# A fitted model's guesses for real and hypothetical materials

When SrZrRu$_3$Sn$_2$ (P2$_1$2$_1$2) is calculated with ML-r2SCAN+rVV10, the plasma frequency is 1.93 eV.
We ran ML-r²SCAN on MnCoIrZn (F$\bar{4}$3m) and found that its plasma frequency is 3.53 eV.
We ran ML-r²SCAN on V$_{15}$Cr$_{10}$Si$_4$Sn$_6$Rh$_5$ (P4mm) and found that its plasma frequency is 1.92 eV.
When FeRuRhSi (Pm) is calculated with ML-r²SCAN, the plasma frequency is 3.32 eV.
When ZnHf3Rh4 (Pmmm) is calculated with ML-r²SCAN, the plasma frequency is 4.69 eV.
We ran ML-r²SCAN on CrNiAs2 (P-3m1) and found that its plasma energy in r2SCAN is 3.90 eV.
We ran ML-r²SCAN on UAl$_3$Co$_5$Cu$_3$W$_3$ (Pnma) and found that its plasma frequency is 1.83 eV.
We ran ML-r²SCAN on MnCo$_{12}$Al (R$\bar{3}$) and found that its plasma frequency is 5.21 eV.
When Zr12MnZn3Co2 (P42/ncm) is calculated with ML-r²SCAN, the plasma frequency is 2.06 eV.
We ran ML-r²SCAN on Ca$_2$SrZrAs$_4$ (P4/mmm) and found that its plasma frequency is 4.06 eV.
When Y$_3$Ru$_4$Si$_{12}$ (Cmce) is calculated with ML-r2SCAN, from the Fermi surface, the mean plasma frequency is 1.75 eV.
When Mo2Rh5Pd (Pbam) is calculated with ML-r²SCAN, the plasma frequency is 4.12 eV.
When Fe2RhIr9 (P4/mmm) is calculated with ML-r²SCAN, the plasma frequency is 4.24 eV.
When Nb$_7$Fe$_6$ μ phase is calculated with ML-r²SCAN, the plasma frequency is 2.21 eV.
When Al$_2$CuGePt$_3$W$_6$ (Pm$\bar{3}$) is calculated with ML-r²SCAN, the plasma frequency is 2.83 eV.
When Y$_2$Sc$_3$Zn$_8$Cr (I4) is calculated with ML-r²SCAN, the plasma frequency is 2.52 eV.
We ran ML-r²SCAN on Mn$_{12}$Ge$_5$ (C2/c) and found that its plasma frequency is 1.71 eV.
When TaMnPd$_6$ (P4/mmm) is calculated with ML-r²SCAN, the plasma frequency is 3.16 eV.
We ran ML-r²SCAN on TaV$_5$Cr$_6$ (P$\bar{6}$m2) and found that its plasma frequency is 4.23 eV.
When Sc$_2$RhGa$_5$ (I4/mmm) is calculated with ML-r²SCAN, the plasma frequency is 4.85 eV.
When Ca3In4Cu2 (I-43m) is calculated with ML-r²SCAN, the plasma frequency is 3.45 eV.
When DyFe6Ni3Se14 (P3m1) is calculated with ML-r²SCAN, the plasma frequency is 1.52 eV.
We ran ML-r²SCAN on Tc$_3$Zn$_2$Fe$_2$ (C2/m) and found that its plasma frequency is 2.80 eV.
We ran ML-r²SCAN on YIn$_4$Ga$_2$ (P4/nbm) and found that its plasma frequency is 4.63 eV.
When Yb3Ta6Ga5Ni3 (Pm) is calculated with ML-r²SCAN, the plasma frequency is 1.69 eV.
When Zr$_4$TiZn (Cmmm) is calculated with ML-r²SCAN, the plasma frequency is 2.86 eV.
When MnNi$_6$Rh$_5$ (Immm) is calculated with ML-r²SCAN, the plasma frequency is 4.61 eV.
We ran ML-r²SCAN on LaAl6Ni2Pd2 (P63/mmc) and found that its plasma frequency is 4.33 eV.
We ran ML-r²SCAN on Nb$_7$SnSbAs (Fmmm) and found that its plasma frequency is 2.90 eV.
We ran ML-r²SCAN on Ca$_4$ScSe$_3$ (Pmm2) and found that its plasma frequency is 1.52 eV.
When LiY$_{12}$Zr$_3$Sb$_{16}$ (P2/c) is calculated with ML-r2SCAN+rVV10, the plasma frequency is 2.23 eV.
We ran ML-r²SCAN on V2FeTeN (P3m1) and found that its plasma frequency is 2.09 eV.